Machine-learning estimates, not calculations

Crystal; Space group; System; Functional; Migration barrier [eV]
InP (indium phosphide); F-43m; interstitial potassium diffusion, zinc-blende, q = +1; ML-estimated r²SCAN; 1.21
CdTe (cadmium telluride); F-43m; diffusion of cadmium-site scandium via cadmium vacancies, zinc-blende, q = -1; ML-predicted r²SCAN; 1.15
AlAs (aluminum arsenide); F-43m; interstitial tungsten diffusion, zinc-blende, q = +2; ML-estimated HSE06; 1.5
SiGe; F-43m; interstitial palladium diffusion, ordered zinc-blende, q = +1; ML-estimated r²SCAN; 0.32
BeO; P63mc; Ge migration by the interstitial mechanism, wurtzite, charge +4; estimated HSE06; 2.78
Y3Al5O12; Ia-3d; I migration by the interstitial mechanism, garnet, charge +3; ML-predicted HSE06; 1.54
SiC (silicon carbide); P63mc; diffusion of carbon-site fluorine via carbon vacancies, 4H, q = +1; surrogate HSE06; 4.03
TaN; P-6m2; Cl migration by the vacancy mechanism, WC-type, on Ta's site, paired with a vacancy of Ta; ML-r²SCAN; 3.82
HfO2 (hafnium oxide); P21/c; interstitial sulfur diffusion, monoclinic, q = 0; ML-predicted HSE06; 1.77
LaAlO3; R-3c; Co migration by the interstitial mechanism, rhombohedral, charge +2; ML-estimated HSE06; 2.28
GeO2 (germanium dioxide); P42/mnm; interstitial palladium diffusion, rutile, q = +3; estimated HSE06; 1.02
ZnSe (zinc selenide); F-43m; interstitial phosphorus diffusion, zinc-blende, q = -1; estimated r²SCAN; 0.84